| crystal | symmetry | functional | result |
|---|---|---|---|
| (10-11) BaPtSb surface | P-6m2 | ML-DFT (r2SCAN) | r²SCAN adsorption energy of NH₃ -0.82 eV |
| (001) Rh₃Al₂ surface | I4/mmm | ML-RPBE | DFT-RPBE adsorption energy E_ads of C 2.05 eV |
| (112) HfTi₃O₈ surface | Immm | ML-RPBE | DFT-RPBE adsorption energy E_ads of C 4.54 eV |
| (10-1) Mo₂Te₃ surface | P2₁/m | ML-RPBE | CO adsorption energy (RPBE) -0.53 eV |